Rough figures, taken from calculations and perturbed at random.

In the approximate r2SCAN with HSE06 band edges description of crystalline NbC on amorphous ZrO2 with 2 O/nm² between them (remark: a learned potential made the glass; doubtful), the Φ$_{Bp}$ is about 3.38 eV.
In this work, the upper bound on the 3D migration barrier for vacancy-assisted diffusion of substitutional sulfur on oxygen sites in Ga$_{2}$O$_{3}$ (C2/m, β-phase, neutral charge state) at the approximate r2SCAN level is 4.09 eV.
Note that the approximate HSE06 + SOC valence-band edge of Si$_{0.09375}$Ge$_{0.90625}$ above that of Al$_{0.6875}$Ga$_{0.3125}$As$_{0.9375}$Sb$_{0.0625}$ for Si0.09375Ge0.90625/Al0.6875Ga0.3125As0.9375Sb0.0625 on Ge(110) is 0.6 eV.
What does approximate r2SCAN with HSE06 band edges give for the Φ$_{Bp}$ of the crystalline Ta$_{3}$NbN$_{4}$/a-HfO$_{2}$ interface, with 2 interfacial O atoms per nm² (remark: a learned potential made the glass; doubtful)? 3.44 eV.
The entry for the Si/amorphous Ti$_{0.50}$Si$_{0.50}$ interface (sample 17) with P in place of Si at site 4 of layer 2 (neighboring atoms: 3 Ti and 3 Si) records the approximate r2SCAN (VASP, relaxed) E$_{seg}$ (bulk → site) as about -0.27 eV.
Checked the approximate r2SCAN+rVV10 with HSE06 band edges conduction-band edge of Y$_{3}$TaO$_{7}$ above that of La$_{2}$SiO$_{5}$ for C2221 Y3TaO7(110) on P21/c La2SiO5(10-1) and got -1.15 eV.
Using approximate PBE0, we find that the charge-state transition level (-2/-3) referenced to the VBM for Al on Si's site next to Ti on Hf's site in HfSiO4 (I41/amd) is 7.6 eV.
Q: What is the approximate r2SCAN migration energy in the (0 0 1) plane for diffusion of interstitial manganese in SiC (P6$_{3}$mc, 4H, 1+ charge state) (remark: The lowest form's or the saddle's largest moves, in the smaller cell and then in HSE06, add up to over 0.8 Å, so HSE06's value is less sure; At the highest saddle the closed shell isn't the lowest electronic state; If the spin changes on the way, to 2 unpaired electrons, the barrier in r2SCAN in the smaller cell could be as low as 3.01 eV; If the spin changes on the way, to 4 unpaired electrons, the barrier in r2SCAN could be as low as 2.41 eV; If the spin changes on the way, to 4 unpaired electrons, the barrier in HSE06 could be as low as 2.28 eV)? A: 3.06 eV.
Approximate r2SCAN+rVV10 with HSE06 band edges valence-band edge of LiAlGe above that of Zn$_{2}$SnO$_{4}$ for Zn$_{2}$SnO$_{4}$(010) [spinel (110)] with a LiAlGe(110) overlayer: about 2.67 eV.
In the approximate HSE06 description of N on C's site next to a vacancy of C in C (Fd-3m), the E$_{bind}$ for E$_{F}$ at the CBM (isolated defects minus complex) is 3.1 eV.
This section concerns Zn in place of Ge or Si at the interface of Ge on Si(001) (1.69×10¹⁴ per cm²), whose partition energy ΔE$_{part}$ (in Ge relative to in Si) in approximate HSE06 is about -1.15 eV.
With approximate PBE0, the charge-state transition level (+1/0) referenced to the VBM for yttrium on the hafnium site neighboring silicon on the hafnium site in ferroelectric orthorhombic HfO$_{2}$ (remark: the host may rearrange around Si_Hf–Y_Hf(+1)) is about 1.37 eV.
The approximate r2SCAN unrelaxed W$_{ad}$ for the CaIn/a-ZrO$_{2}$ interface (remark: a learned potential made the glass) is about 2.25 J m-2.
Approximate HSE06 + SOC conduction-band edge of GaP$_{0.875}$Sb$_{0.125}$ above that of Al$_{0.0625}$Ga$_{0.9375}$P for the Al$_{x}$Ga$_{1-x}$P (x = 0.0625)/GaP$_{1-x}$Sb$_{x}$ (x = 0.125) interface, pseudomorphic on In$_{0.0625}$Al$_{0.9375}$P(110): about -0.09 eV.
Density functional theory with approximate r2SCAN+rVV10 with HSE06 band edges puts the conduction-band edge of MoTe$_{2}$ above that of Sb$_{2}$Te$_{3}$ for MoTe2 on Sb2Te3 at 0.55 eV.
